{"formula": "trirutile MgSb₂O₆(100)/cubic InAs(110) stack, fit 2", "xc": "ML-r2SCAN+rVV10", "remark": "this method failed a lab check", "ideal work of separation (W_sep) [J m-2]": 1.15}
{"formula": "rhombohedral NaLuS₂(0001)/cubic BaSe(100) stack", "xc": "ML-r2SCAN+rVV10", "remark": "this method failed a lab check", "ideal work of separation (W_sep) [J m-2]": 0.50}
{"formula": "orthorhombic CaNb₂O₄(010)/tetragonal CdSiAs₂(110) stack", "xc": "ML-r2SCAN+rVV10", "remark": "this method failed a lab check", "ideal work of separation (W_sep) [J m-2]": 0.99}
{"formula": "hexagonal HfB₂(0001)/cubic BP(111)A stack, fit 3", "xc": "ML-r2SCAN+rVV10", "remark": "this method failed a lab check", "ideal work of separation (W_sep) [J m-2]": 4.69}
{"formula": "fluorite-type NiSi₂(111)/cubic Ir(111) stack", "xc": "ML-r2SCAN+rVV10", "remark": "this method failed a lab check", "ideal work of separation (W_sep) [J m-2]": 4.09}
{"formula": "hexagonal NbSi₂(0001)/tetragonal NbTe₄(100) stack", "xc": "ML-r2SCAN+rVV10", "remark": "this method failed a lab check", "ideal work of separation (W_sep) [J m-2]": 1.18}
{"formula": "hexagonal BaNiO₃(101̄0)/hexagonal MoTe₂(0001) stack", "xc": "ML-r2SCAN+rVV10", "remark": "this method failed a lab check", "ideal work of separation (W_sep) [J m-2]": 0.33}
{"formula": "α-Pt₂Si(112)/tetragonal BaO₂(001) stack", "xc": "ML-r2SCAN+rVV10", "remark": "this method failed a lab check", "ideal work of separation (W_sep) [J m-2]": 0.89}
{"formula": "cubic ZnS(100)/orthorhombic MoO₃(100) stack", "xc": "ML-r2SCAN+rVV10", "remark": "this method failed a lab check", "ideal work of separation (W_sep) [J m-2]": 0.41}
{"formula": "defect chalcopyrite ZnAl₂Se₄(100)/monoclinic Ga₂O₃(100) stack", "xc": "ML-r2SCAN+rVV10", "remark": "this method failed a lab check", "ideal work of separation (W_sep) [J m-2]": 0.16}
{"formula": "Pnma P2O5(100) on Fd-3m Si(110), fit 2", "xc": "ML-r2SCAN+rVV10", "remark": "this method failed a lab check", "ideal work of separation (W_sep) [J m-2]": 0.28}
{"formula": "I41md NbP(001) on R-3m SrSn2As2(0001)", "xc": "ML-r2SCAN+rVV10", "remark": "this method failed a lab check", "ideal work of separation (W_sep) [J m-2]": 2.00}
{"formula": "L12 ScRh₃(100)/orthorhombic Ge₂ON₂(010) stack", "xc": "ML-r2SCAN+rVV10", "remark": "this method failed a lab check", "ideal work of separation (W_sep) [J m-2]": 3.19}
{"formula": "fcc Co(110)/cubic Tl₂PtCl₆(111) stack", "xc": "ML-r2SCAN+rVV10", "remark": "this method failed a lab check", "ideal work of separation (W_sep) [J m-2]": 1.32}
{"formula": "trigonal Sc₂C(0001)/tetragonal InGaSb₂(100) [zincblende (110)] stack", "xc": "ML-r2SCAN+rVV10", "remark": "this method failed a lab check", "ideal work of separation (W_sep) [J m-2]": 2.14}
{"formula": "cubic PtSn₂(111)/cubic LaRh₂(111) stack", "xc": "ML-r2SCAN+rVV10", "remark": "this method failed a lab check", "ideal work of separation (W_sep) [J m-2]": 2.47}